Surrogate-model predictions

{"formula": "CsCl-type SmRh(100)/hexagonal thallium indium disulfide (10-10) interface", "xc": "ML-r2SCAN+rVV10", "remark": "this method failed a lab check: work of separation", "work of separation [J m-2]": 2.16}
{"formula": "fcc platinum(100)/tetragonal zirconium monosulfide (001) interface", "xc": "ML-r2SCAN+rVV10", "work of separation [J m-2]": 2.51}